formula; functional; remark; result
β-Al1.25In0.5Ga0.25O3/β-(AlxGa1−x)2O3 (x = 0.75) on β-Al1.25In0.5Ga0.25O3(001); an ML model of a dielectric-dependent hybrid + SOC; this method failed a lab check; conduction band offset Ec(β-Al1.5Ga0.5O3) − Ec(β-Al1.25In0.5Ga0.25O3) 0.77 eV
SrGeO3/SrZrO3 on BiGa0.75In0.25O3(001); an ML model of a dielectric-dependent hybrid + SOC; this method failed a lab check; conduction band offset Ec(SrZrO3) − Ec(SrGeO3) 3.12 eV
β-Al1.25In0.25Ga0.5O3/β-Al0.25Ga1.75O3 on β-Al0.5Ga1.5O3(010); an ML model of a dielectric-dependent hybrid + SOC; this method failed a lab check; conduction band offset Ec(β-Al0.25Ga1.75O3) − Ec(β-Al1.25In0.25Ga0.5O3) -0.49 eV
CaTiO3/NaSbO3 on BiAl0.5Sc0.5O3(001); an ML model of a dielectric-dependent hybrid + SOC; this method failed a lab check; conduction band offset Ec(NaSbO3) − Ec(CaTiO3) -1.32 eV
La0.5Y0.5Sc0.75Lu0.25O3/KNbO3 on PrScO3(001); an ML model of a dielectric-dependent hybrid + SOC; this method failed a lab check; conduction band offset Ec(KNbO3) − Ec(La0.5Y0.5Sc0.75Lu0.25O3) -3.41 eV
Ba0.5Sr0.5ZrO3/NaSbO3 on Ba0.5Pb0.5Zr0.5Ti0.5O3(001); an ML model of a dielectric-dependent hybrid + SOC; this method failed a lab check; conduction band offset Ec(NaSbO3) − Ec(Ba0.5Sr0.5ZrO3) -3.08 eV
PbHfO3/PbTiO3 on PbSnO3(001); an ML model of a dielectric-dependent hybrid + SOC; this method failed a lab check; conduction band offset Ec(PbTiO3) − Ec(PbHfO3) -0.88 eV
LaxBi1−xScO3 (x = 0.5)/KTaO3 on KSbO3(001); an ML model of a dielectric-dependent hybrid + SOC; this method failed a lab check; conduction band offset Ec(KTaO3) − Ec(La0.5Bi0.5ScO3) -1.06 eV
LaGaxLu1−xO3 (x = 0.5)/SrSnO3 on KNbO3(001); an ML model of a dielectric-dependent hybrid + SOC; this method failed a lab check; conduction band offset Ec(SrSnO3) − Ec(LaGa0.5Lu0.5O3) -3.12 eV
SrTiO3/PbHfO3 on La0.5Bi0.5Sc0.5Lu0.5O3(001); an ML model of a dielectric-dependent hybrid + SOC; this method failed a lab check; conduction band offset Ec(PbHfO3) − Ec(SrTiO3) 0.55 eV
β-(AlxIn1−x)2O3 (x = 0.75)/β-AlxIn1−xGaO3 (x = 0.75) on β-Al1.25In0.5Ga0.25O3(−201); an ML model of a dielectric-dependent hybrid + SOC; this method failed a lab check; conduction band offset Ec(β-Al0.75In0.25GaO3) − Ec(β-Al1.5In0.5O3) -0.50 eV
SrTiO3/KNbxSb1−xO3 (x = 0.5) on K0.5Ag0.5NbO3(001); an ML model of a dielectric-dependent hybrid + SOC; this method failed a lab check; conduction band offset Ec(KNb0.5Sb0.5O3) − Ec(SrTiO3) 0.55 eV